compound & symmetry & theory & electron effective mass [electron masses] \\
\hline
Ca$_4$Ge$_{17}$MoO$_{38}$ & Cm, monoclinic & ML-r2SCAN+rVV10 & 0.6 \\